Machine-learning estimates, not calculations

| crystal | functional | remark | work of separation [J/m²] |
|---|---|---|---|
| CdS(10-10) (P6_3mc)/AgCuS(100) (Cmcm) junction | ML-predicted r2SCAN+rVV10 | - | 0.69 |
| Re(0001) (P6_3/mmc)/GeO2(10-11) (P3_121) junction | ML-predicted r2SCAN+rVV10 | this method failed a lab check: work of separation | 2.76 |